Compound, Space group, Case, Functional, Remark, Result
Sn2TeSe6, P-31m, -, ML-HSE, -, ε∞ 11.7
ZrRu6Si6 (zirconium ruthenium silicide), P1, -, ML-r²SCAN, -, estimated band gap 0.00 eV
Al3In2SbC3, P3, antimony antisite on the aluminum site, ML-DD-RSH-CAM, further charges may be stable, transition level ε(0/-) measured from the VBM 0.95 eV
ordered SrWSe1.6S2.4 (010), Pbca, from the bulk band edges, ML-HSE, -, E_vac − E_VBM 5.80 eV
Ca-Y-Al compound CaY3Al2, Pmma, -, ML-r²SCAN, -, estimated band gap 0.00 eV
Au, Fm-3m, dilute Cr solute, ML-r²SCAN, -, solution energy E_sol (elemental solute reference) -0.25 eV
Fm-3m CaF2(110) on P-4m2 AlInP2(001) [zincblende (100)], -, -, ML-r2SCAN+rVV10 with HSE06 band edges, -, valence band step from AlInP2 to CaF2 -5.09 eV
Si3N4, Pmn21, (100) surface, ML-r2SCAN+rVV10, -, E_vac − E_VBM 6.55 eV
CsPdNbS4 (cesium palladium niobium sulfide), C2/c, -, ML-r2SCAN+rVV10, -, mh* 2.85 m_e
Hf3Se2 (hafnium selenide), I4/mmm, -, ML-r²SCAN, -, room-temperature resistivity 30.4 uOhm cm
AlN(0001)–ZrB2 interface, -, -, ML-r2SCAN with HSE06 band edges, this method failed a lab check, n-SBH 3.47 eV
"cubic Xe(100)/cubic GeTe(100) junction, coincidence cell 2", -, -, ML-r2SCAN+rVV10, this method failed a lab check, work of separation W_sep 0.18 J m-2
glassy Si31.4B3Y2.6O47.3N15.8, -, -, ML-r2SCAN+rVV10, a learned potential made the glass, formation energy E_f -2.43 eV per atom
K2Cr(TeO3)2, R-3m, -, ML-r²SCAN, -, enthalpy of formation -1.60 eV per atom
MgBe2F6 (magnesium beryllium fluoride), Pbcn, -, ML-r²SCAN, -, shear modulus 38.8 GPa
Y2SiS, Cmcm, -, ML-r²SCAN, -, estimated band gap 0.00 eV
Ti-Al-Ni-Ru compound Ti8Al4NiRu3, R3, -, ML-r²SCAN, -, plasma frequency ωp 1.26 eV
"trigonal MgO2H2(0001)/tetragonal SnF4(001) junction, coincidence cell 2", -, -, ML-r2SCAN+rVV10, this method failed a lab check, work of separation W_sep 0.17 J m-2
YFeF6 (yttrium iron fluoride), C2/m, -, ML-r2SCAN+U, without LO-TO splitting, top zone-centre optical mode 603 cm-1
interface of In0.1875Ga0.8125As0.5625P0.4375 with GaP0.1875As0.8125 on AlP0.625Sb0.375(001), -, -, ML-HSE06 with spin–orbit coupling, this method failed a lab check, valence band step from GaAs0.8125P0.1875 to In0.1875Ga0.8125As0.5625P0.4375 -0.12 eV
C13H18N2OS (021), Cc, from the bulk band edges, ML-HSE, -, E_vac − E_VBM 5.68 eV
ordered K0.5Li1.5Ga2Se3 (131), C2/m, -, ML-r2SCAN+rVV10, -, surface energy 0.49 J m-2
YGe2, Cmmm, -, ML-r²SCAN, without LO-TO splitting, top zone-centre optical mode 242 cm-1
KHoMo2O8 (potassium holmium molybdenum oxide), Pbcn, -, ML-r²SCAN, -, "isotopically pure average lattice thermal conductivity at 300 K (r2SCAN, BTE) 1.23 W m⁻¹ K⁻¹"
Fddd TiSi2(111) on P4/nmm LaCuOSe(100), -, -, ML-r2SCAN+rVV10 with HSE06 band edges, this method failed a lab check, n-SBH 1.66 eV
YLiC3 (yttrium lithium carbide), P6/mmm, -, ML-r²SCAN, -, shear modulus 67 GPa
CsK3I4, Cmmm, -, ML-r2SCAN+rVV10, -, enthalpy of formation -1.70 eV per atom
Ag3Ge2Si3P6, I-43m, -, ML-r²SCAN, -, r2SCAN high-frequency relative permittivity 17.8
hexagonal Hf5Si3(10-10)/tetragonal InGaAs2(100) [zincblende (110)] junction, -, -, ML-r2SCAN+rVV10, this method failed a lab check, work of separation W_sep 2.63 J m-2
Ba-Ir-Sn compound BaIrSn, P213, -, ML-r²SCAN, -, plasma frequency ωp 2.87 eV
Al2TiO5, Cmcm, "(001) surface, from the bulk band edges", ML-HSE, -, E_vac − E_VBM 7.46 eV
NaAg2In4Al5F30, P-3, -, ML-r²SCAN, -, bulk modulus K 47.2 GPa